Surrogate-model predictions for possibly hypothetical materials (not simulated directly):

bcc K (100)/orthorhombic BaSiN2 (010) contact | ML-r2SCAN+rVV10 with HSE06 band edges (remark: this method failed a lab check) | n-type barrier height: 2.1 eV
fcc Ag (111)/orthorhombic PbZrO3 (001) contact | ML-r2SCAN+rVV10 with HSE06 band edges (remark: this method failed a lab check) | n-type barrier height: 1.1 eV
tetragonal CuAl2 (110)/tetragonal GeO2 (100) contact, coincidence cell 2 | ML-r2SCAN+rVV10 with HSE06 band edges (remark: this method failed a lab check) | n-type barrier height: -0.2 eV
hexagonal Hf (0001)/rhombohedral KYS2 (0001) contact | ML-r2SCAN+rVV10 with HSE06 band edges (remark: this method failed a lab check) | n-type barrier height: 3.0 eV
α2-Ti3Al (10-10)/cubic MgTe2 (110) contact | ML-r2SCAN+rVV10 with HSE06 band edges (remark: this method failed a lab check) | n-type barrier height: 0.6 eV
cubic LaMg (110)/cubic RuS2 (100) contact | ML-r2SCAN+rVV10 with HSE06 band edges (remark: this method failed a lab check) | n-type barrier height: 0.1 eV
C15 MgCu2 (110)/orthorhombic CaZrO3 (010) contact | ML-r2SCAN+rVV10 with HSE06 band edges (remark: this method failed a lab check) | n-type barrier height: 1.5 eV
B27-TiB (101)/orthorhombic MgSiN2 (010) contact | ML-r2SCAN+rVV10 with HSE06 band edges (remark: this method failed a lab check) | n-type barrier height: 2.5 eV
Pnma Fe3C(010) on P63/mmc SrAgP(0001) | ML-r2SCAN+rVV10 with HSE06 band edges (remark: this method failed a lab check) | n-type barrier height: 0.9 eV
rutile RuO2 (100)/monoclinic As2Te3 (001) contact | ML-r2SCAN+rVV10 with HSE06 band edges (remark: this method failed a lab check) | n-type barrier height: 0.4 eV
bcc Na (110)/rhombohedral CaPdF6 (01-12) contact | ML-r2SCAN+rVV10 with HSE06 band edges (remark: this method failed a lab check) | n-type barrier height: 0.9 eV
cubic NiAl (111)/tetragonal La2O2Te (101) contact | ML-r2SCAN+rVV10 with HSE06 band edges (remark: this method failed a lab check) | n-type barrier height: 1.2 eV
hexagonal NiAs (10-11)/hexagonal CdS (0001)A contact | ML-r2SCAN+rVV10 with HSE06 band edges (remark: this method failed a lab check) | n-type barrier height: 0.5 eV
C15 HfMo2 (100)/tetragonal HgI2 (001) contact, coincidence cell 2 | ML-r2SCAN+rVV10 with HSE06 band edges (remark: this method failed a lab check) | n-type barrier height: 0.2 eV
orthorhombic W2C (010)/monoclinic AlNbO4 (110) contact | ML-r2SCAN+rVV10 with HSE06 band edges (remark: this method failed a lab check) | n-type barrier height: 0.9 eV
fcc Ag (111)/monoclinic B4C (010) contact, coincidence cell 2 | ML-r2SCAN+rVV10 with HSE06 band edges (remark: this method failed a lab check) | n-type barrier height: 2.4 eV